Machine-learning estimates, not calculations

surrogate hybrid DFT (HSE06) gives the Li-Ta pair (Li_Zr–Ta_Zr) in HfZrO4 (space group Pc) (modeled as an ordered alloy) (remark: shallow levels aren't counted) a transition level below conduction band (+1/0) of 4.6 eV.
ML-hybrid DFT (HSE06) predicts that the N-Na pair (N_As–Na_i) in zincblende GaAs (remark: shallow levels aren't counted) has a transition level below conduction band (+1/-1) of 0.13 eV.
estimated hybrid DFT (HSE06) gives As on Cu's site next to interstitial Cl in Cu2O (space group Pn-3m) (remark: shallow levels aren't counted) a transition level below conduction band (0/-1) of 0.48 eV.
estimated hybrid DFT (HSE06) gives Na on Al's site next to Zr on Al's site in alpha-Al2O3 (space group R-3c) (remark: shallow levels aren't counted) a transition level below conduction band (0/-1) of 6.97 eV.
ML-predicted hybrid DFT (HSE06) predicts that the Ag-Au pair (Ag_Ge–Au_Ge) in alpha-Ge (remark: shallow levels aren't counted) has a transition level below conduction band (-1/-2) of 0.26 eV.
ML-estimated hybrid DFT (HSE06) gives Mn on Zr's site next to interstitial Mn in monoclinic ZrO2 (space group P21/c) (remark: shallow levels aren't counted) a transition level below conduction band (+3/+2) of 3.87 eV.
ML-predicted hybrid DFT (HSE06) predicts that the Si-Zr pair (Si_O–Zr_Si) in α-quartz SiO2 (remark: shallow levels aren't counted) has a transition level below conduction band (+1/0) of 4.2 eV.
ML-estimated hybrid DFT (HSE06) predicts that the Ta-vacancy pair (Ta_Si–V_N) in β-Si3N4 (space group P6_3/m) (remark: shallow levels aren't counted) has a transition level below conduction band (+1/0) of 4.14 eV.